Surrogate-model predictions

Compound  Symmetry  System  Method  Result
α-quartz SiO2  -  single Se atom replacing O paired with one N atom in place of a host O atom at nearest-neighbour distance  ML-HSE06  pair binding energy for a Fermi level at the conduction band's bottom 0.18 eV
c-Si  -  substitutional Al on the Si sublattice paired with a N_i interstitial  ML-estimated HSE06  complex binding energy, Al_Si(-1) + N_i(+1) → Al_Si–N_i(0) 1.15 eV
2H-AlN  -  C_N-O_i pair  estimated HSE06  binding energy for E_F pinned at mid-gap 0.94 eV
germanium  -  complex of phosphorus on the germanium site and a zinc atom occupying a germanium site  ML-HSE06  neutral complex dissociation energy 1.65 eV
quartz-type GeO2  -  nearest-neighbor pair of W on the Ge site and a Ga atom occupying a Ge site  ML-estimated HSE06  binding energy when E_F lies at mid-gap 1.74 eV
sphalerite-type CdTe  -  F on Te's site next to interstitial C  surrogate HSE06  association energy for F_Te(+1) + C_i(0) → F_Te–C_i(+1) 0.89 eV
C  Fd-3m  Sc_C-Cr_i complex  ML-HSE06  charge-conserving binding energy for Sc_C(-1) + Cr_i(+1) → Sc_C–Cr_i(0) 2.57 eV
zinc-blende GaSb  -  one F atom in an interstitial position next to one Si atom in place of a host Ga atom  ML-HSE06  complex binding energy with E_F at the valence band's top 0.23 eV
fluorite CaF2  -  Cd_Ca-F_i complex  surrogate HSE06  binding energy (positive if they attract) (Cd_Ca(-2) + F_i(-1) → Cd_Ca–F_i(-3)) -0.55 eV
h-BN  P63/mmc  O_N-Li_i pair  ML-estimated HSE06  binding energy (positive if they attract) (O_N(0) + Li_i(0) → O_N–Li_i(0)) 2.17 eV
bixbyite In2O3  -  Ti replacing an In atom next to Y in place of one In atom  surrogate HSE06  complex binding energy for total charge +1 0.1 eV
zinc-blende ZnS  -  Mo_Zn-Zn_i pair  ML-HSE06  complex binding energy with E_F at the conduction band's bottom 1.07 eV
θ-Al2O3  -  Zn on Al's site next to interstitial H  ML-estimated HSE06  binding energy (positive if they attract) (between neutral defects) 5.42 eV
CuAu-I ordered InGaAs2  P-4m2  complex of Cu at a Ga site and P substituting for Ga, an ordered alloy  ML-estimated HSE06  binding energy (positive if they attract) (between neutral defects) 1.83 eV
wurtzite ZnO  P63mc  complex of a Sb atom occupying a Zn site and a Li_i interstitial  ML-estimated HSE06  binding energy in the neutral charge state -0.31 eV
bulk 2H-WS2  -  Al_W substitutional defect with Y occupying one W site as its nearest neighbour  ML-estimated HSE06  charge-conserving binding energy for Al_W(-1) + Y_W(-1) → Al_W–Y_W(-2) 0.16 eV
C-type Sc2O3  -  complex of K in place of one Sc atom and the O vacancy  ML-estimated HSE06  complex binding energy for total charge -2 0.45 eV
3C-SiC  -  S_C-H_i complex  ML-HSE06  binding energy of the complex formed via S_C(+2) + H_i(+1) → S_C–H_i(+3) -0.88 eV
wurtzite GaN  P63mc  substitutional P on the N site with a single Mn atom replacing Ga as its nearest neighbour  surrogate HSE06  stabilization energy of the pair in Mn_Ga(0) + P_N(0) → Mn_Ga–P_N(0) 0.64 eV
2H-MoS2  -  substitutional Mg on the Mo site and the Mo vacancy side by side  ML-predicted HSE06  binding energy for Mg_Mo(-2) + v_Mo(-1) → Mg_Mo–v_Mo(-3) 0.74 eV
HfSiO4  I41/amd  K_Hf-K_Hf pair  ML-estimated HSE06  complex binding energy for total charge -6 -1.82 eV
polar orthorhombic HfO2  -  C on the O sublattice with Lu substituting for Hf as its nearest neighbour  ML-HSE06  neutral-state association energy 2.88 eV
Hf0.5Zr0.5O2 in hafnia's polar orthorhombic form, with Hf and Zr in alternate (001) planes  -  Be substituting for Zr and a single O vacancy on neighbouring sites  ML-predicted HSE06  charge-neutral pair binding energy 7.03 eV
sinoite (Si2N2O)  -  Sn occupying one Si site and one Hf atom in place of a host Si atom on neighbouring sites  estimated HSE06  stabilization energy of the pair in Hf_Si(0) + Sn_Si(0) + h⁺ → Hf_Si–Sn_Si(+1) 0.08 eV
rutile SnO2  -  Be on Sn's site next to Lu on Sn's site  ML-estimated HSE06  binding energy (positive if they attract) (between neutral defects) 1.53 eV
ZrSiO4  I41/amd  one C atom in an interstitial position directly beside interstitial Li  ML-predicted HSE06  binding energy (positive if they attract) (C_i(+2) + Li_i(+1) → C_i–Li_i(+3)) -0.33 eV
beta-Ga2O3  C2/m  molybdenum atom occupying a gallium site paired with molybdenum replacing a gallium atom  ML-HSE06  binding energy evaluated at the host's own trapped hole's level -3.44 eV
2H-WSe2  P63/mmc  Cu substituting for W adjacent to Cu at a site normally held by W  ML-predicted HSE06  binding energy at E_F = the conduction band's bottom -0.79 eV
rhombohedral LaAlO3  -  Sn substituting for Al immediately neighbouring Ni at a site normally held by Al  ML-predicted HSE06  binding energy (positive if they attract) (Ni_Al(0) + Sn_Al(+1) → Ni_Al–Sn_Al(+1)) 0.09 eV
anatase TiO2  -  La_Ti-Si_O complex  ML-estimated HSE06  neutral complex dissociation energy 2.43 eV
zinc-blende InP  -  substitutional Te on the P site adjacent to a vacancy left by a missing In atom  ML-HSE06  binding energy for Te_P(+1) + v_In(0) → Te_P–v_In(+1) 0.8 eV
zinc-blende GaAs  -  As vacancy with the Li_i defect as its nearest neighbour  surrogate HSE06  binding energy of the neutral pair 1.51 eV